Task: estimate the ML-r²SCAN result for BaPt2Sn4 [I4/mmm].
Answer: absorption of a small sphere in water (400 to 700 nm) 17.1 μm²/μm³